Estimates, from a fitted model

Columns: ML-estimated electrical resistivity [μΩ·cm]; ML-estimated enthalpy of formation [eV/atom]; ML-estimated volume per atom [Å³]; ML-estimated thermal conductivity [W/(m K)]
Hf5.8Zr0.2H5, 46 -0.45 12.89 20.0
C6 Cu1, 15 0.33 9.95 65
Co2 Te2 Tl1, 230 -0.14 22.3 3.97
YbCu2Sb2, 52 -0.49 21.0 15.8
Nb2AsB0.5C0.5, 46 -0.77 14.21 25.9
Au2 Na4 Pd4 Sc11, 43 -0.54 21.9 18.8
Pd0.01Ni0.99P, 56 -0.48 12.59 16.4
Dy3Mn3Al2Si (P-62m), 220 -0.50 19.78 2.52
Mg2.7Mn0.75Sn0.3Sb0.25, 79 -0.16 20.7 6.3
As2 K1 Ru2 (#139), 80 -0.45 20.9 12.4
C6 Rb1, 21 -0.02 12.69 54
As3 Cr1 Nd1, 160 -0.77 19.57 4.73
B8 Fe3 Ni7, 50 -0.29 8.38 20.6
Ca1 Cr1 Si3, 130 -0.38 16.62 4.62
B2 Cd1 (#191), 16 0.12 10.50 68
Er0.9Sc0.1AgGe, 110 -0.66 20.0 1.68
Al1 Lu1 Pd2 (#225), 25 -0.93 17.15 32.5
Gd1 Ge1 Pt3, 110 -0.94 17.72 8.5
Co8.65Fe0.35S8, 110 -0.50 14.26 8.0
Y2.95Tm0.05Rh, 290 -0.52 27.0 1.01
Sr19Zn8C7, 110 -0.12 30.7 1.45
Co2 O1 V4, 130 -0.73 11.62 7.3
Hf1 N4 Nb1 Ta1 Ti1, 58 -1.57 10.67 18.9
In1 Ni5 Sr1, 50 -0.18 15.31 17.2
Cu1 Fe2 Se4, 430 -0.37 18.63 2.85
MnGeMoRh5, 90 -0.39 14.09 11.0
C1 Dy1 O2 Rh2, 100 -1.56 12.73 8.6
ErCo2B2N, 61 -0.79 10.35 20.2
LaRhAs3, 190 -0.92 20.2 3.70
Rh1.08Si0.01Ge0.99, 120 -0.58 14.82 8.7
Ge2 La1 Zr1, 74 -0.92 22.5 12.7
Sn1 Zn1, 12 -0.02 21.8 64